{"compound": "Ti4Nb2Cr3Mo", "space_group": "Pc", "method": "ML-r2SCAN meta-GGA", "ε″ (interband, 1.25 eV)": 37.4}